## La2Pt2Ga (space group C2/c)
ML-r2SCAN results
longitudinal sound velocity: 3.54 km s⁻¹

## Cd6Cs6Te11 (space group Pbam), (010) facet, from the bulk band edges
ML-r2SCAN+rVV10 results
electron affinity (EA): 2.47 eV

## PdRhRu (space group Cmcm)
ML-r2SCAN results
transverse sound velocity: 3.11 km s⁻¹

## NiCoTi2Sb2 (space group P-4m2)
ML-r2SCAN results
net magnetic moment μ: 0.004 μB per atom

## AgNiCr6YbSe11 (space group P3m1)
ML-r2SCAN results
largest atomic magnetic moment: 3.08 μB

## Cr6Ti7B8 (space group P6/m)
ML-r2SCAN results
log-log slope of magnetic moment versus volume: 7.58

## CdTi3C2 (space group Cmcm)
ML-r2SCAN results
ρ·λ: 17.6 ×10⁻¹⁶ Ω m²

## BaZnV2O7 (space group P21/c)
ML-r2SCAN results
r2SCAN gap without SOC: 3.34 eV

## PuCrPbO6 (space group P-31c)
ML-r2SCAN+U and HSE06 results
maximum IR mode intensity: 3236 km/mol

## Tl2S3 (space group Cc)
ML-r2SCAN results
predicted direct band gap deformation potential ∂Eg,dir/∂ln V: 0.65 eV

## GaIn8Ag2 (space group C2/m)
ML-r2SCAN results
imaginary part of the interband dielectric function at 3 eV: 5.94

## Re6Pb16O37 (space group C2/m)
ML-r2SCAN shifted to the HSE06 gap results
real refractive index (589 nm): 2.58